Estimates from a network trained on simulations for real and hypothetical materials

formula  space group  case  method  remark  result
a-ZrO2 with a NbTa metal gate, interfacial oxygen 2 nm⁻²  -  -  ML-r²SCAN  a learned potential made the glass  unrelaxed interfacial separation energy per unit area 3.64 J m⁻²
I4/mmm Ba2ZrS4(001)/Pnnm FeSe2(101) heterostructure  -  -  ML-r²SCAN+rVV10 with HSE06 band edges  -  valence-band offset (film minus the substrate) -0.68 eV
BaGa2(P2O7)2(110)  P-1  from the bulk band edges  ML-HSE06  -  valence band maximum below the vacuum level 8.91 eV
amorphous Ag66Ga13Ge21 alloy  -  -  ML-r²SCAN  a learned potential made the glass  εs 20.1
Li2ZnSiS4(120)  Pna21  -  ML-r²SCAN+rVV10  -  valence band maximum below the vacuum level 6.13 eV
zinc molybdenum nitride (Zn3MoN4)  Pmn21  (001) face  ML-r²SCAN+rVV10  -  valence band maximum below the vacuum level 5.82 eV
yttrium oxytelluride (Y2O2Te)  I4/mmm  O vacancy  ML-DD-RSH-CAM  further charges may be stable  E(+1/0) - E_VBM 1.52 eV
aluminum hafnium oxide (AlHfO3)  Cc  -  ML-r²SCAN  -  B0 188 GPa
amorphous As95Sc5 oxide  -  -  ML-r²SCAN  a learned potential made the glass  estimated electronic gap counting tail states 3.25 eV
amorphous B2Sr2O5 on monolayer WS2  -  -  ML-r²SCAN with hybrid band edges  a learned potential made the glass; this method failed a lab check  conduction-band offset (insulator minus the semiconductor) 3.38 eV
Cs2LiPS4  Fddd  -  ML-r²SCAN+rVV10  -  formation energy per atom -1.22 eV/atom
Fm-3m ZrN(100) on Fm-3m PbSe(110)  -  -  ML-r²SCAN+rVV10 with HSE06 band edges  this method failed a lab check  Schottky barrier height for electrons -0.57 eV
ZrNbTe4  P2/m  -  ML-HSE06  -  estimated bandgap energy 0.00 eV
Zr2AlC  P2/c  -  ML-r²SCAN  -  electron-phonon resistivity at 300 K 31.1 micro-ohm cm
amorphous 30.7La2O3·34SiO2·24.8HfO2·10.5ZrO2  -  -  ML-r²SCAN with HSE06's shift  a learned potential made the glass; this method failed a lab check  estimated E_Tauc 5.68 eV
diniobium pentoxide (Nb2O5)  P21/c  -  ML-HSE06  -  electronic part of the relative permittivity (εel) 4.88
crystalline AgTa on amorphous SiO2  -  -  ML-r²SCAN  a learned potential made the glass  unrelaxed interfacial separation energy per unit area 1.01 J m⁻²
sodium barium tantalum phosphide (Na5BaTaP4)  Cc  -  ML-HSE06  -  estimated bandgap energy 2.05 eV
Ru(0001) on BaO-ended BaZrO3(001)  -  -  ML-r²SCAN+rVV10 with HSE06 band edges  -  Schottky barrier height for electrons 2.07 eV
Ti4CdAs2P4O24  R-3  -  ML-DD-r²SCANH with spin-orbit coupling  -  estimated bandgap energy 5.78 eV
francium rubidium sodium phosphide (FrRbNaP)  P213  -  ML-r²SCAN+rVV10  -  effective mass of a hole (m*h) 3.03 mₑ
C2H2N10Rb2  P21/c  H vacancy  ML-r²SCAN+rVV10 with HSE06 band edges  further charges may be stable  E(0/-1) - E_VBM 3.03 eV
Tc6Ni23  Fm-3m  -  ML-r²SCAN+rVV10  -  elastic shear modulus 101 GPa
scandium hafnium telluride (ScHf2Te6)  C2/m  (20-1) face  ML-rev-vdW-DF2  -  γ_surf 0.20 J m⁻²
lanthanum silver magnesium sulfide (LaAgMgS3)  Cmcm  -  ML-r²SCAN  -  ε∞ (r2SCAN) 6.52
thulium cobalt nickel phosphide (Tm3CoNi2P6)  R-3m  -  ML-HSE06  4f levels left out  estimated bandgap energy 0.00 eV
AgMg(110) on RuB2(210)  -  -  ML-r²SCAN+rVV10  this method failed a lab check  work of separation (WoS) 2.51 J m⁻²
hafnium(IV) sulfide (HfS2)  P-3m1  Ta dopant on a Hf site  ML-r²SCAN+rVV10 with HSE06 band edges  further charges may be stable  E(0/-1) - E_VBM 1.73 eV
barium silver vanadium oxide (BaAg2V4O12)  P4/nbm  Ag–Ba antisite pair, charge: 0  ML-r²SCAN  -  formation energy of a close antisite pair 1.30 eV
lanthanum platinum germanide (LaPt2Ge)  P63/mmc  neutral Ge vacancy, Ge-rich chemical potentials  ML-r²SCAN  -  E_form 2.07 eV
amorphous Co60Hf22Nb11Ta7 alloy  -  -  ML-r²SCAN  a learned potential made the glass  density (d) 11.44 g cm⁻³
TiV2 intermetallic  P42/mnm  -  ML-r²SCAN  -  elastic shear modulus 34.4 GPa